ML-r2SCAN+U and HSE06 gives Fr2MnCl6 in Fm-3m a static dielectric constant ε_0 of 5.34.
ML-r²SCAN predicts that CsLiN2H4S2O6 in P-1 has a static dielectric constant ε_0 of 5.06.